Estimates, from a fitted model

Table. ML-estimated electron affinity χ [eV].
Fe2S3: 4.4
Zn1.3Sn0.7N2: 4.3
Tm2Te3: 4.1
Sn0.9956S0.92Se0.08: 3.9
BaCu2SiS4: 2.6
Zn0.63Sn1.37N2: 4.4
FI (Cmcm, no. 63): 4.7
F5I3N2SiTi: 4.4
Se13Sn4Te3: 4.5
GeHgLi2Se4: 4.2
YGa2P3: 3.8
Te0.99Se0.01: 4.7
SrCu2SnSe4: 3.9
Cl2Ni3Se2: 3.9
Br3NO5Ta2Te: 4.5
SnH5CN2Cl3: 3.4